Calculated results with some random noise added

[approximate HSE06] monoclinic ZrO2, La-on-Zr substitution and the La_Zr substitutional defect side by side (remark: the host may rearrange around La_Zr–La_Zr(+2); the host may rearrange around La_Zr–La_Zr(0)): +2/0 thermodynamic level below the CBM = 4.58 eV
[approximate HSE06] 4H-SiC, nearest-neighbour configuration of the O interstitial and the H_i defect (remark: at or just beyond a band edge in HSE06): depth of the -1/-3 level below the CBM = -0.21 eV
[approximate HSE06] wurtzite ZnO, substitutional Ga on the Zn site adjacent to the Sn_Zn substitutional defect: ε(+3/+1) measured down from the conduction band edge = 0.83 eV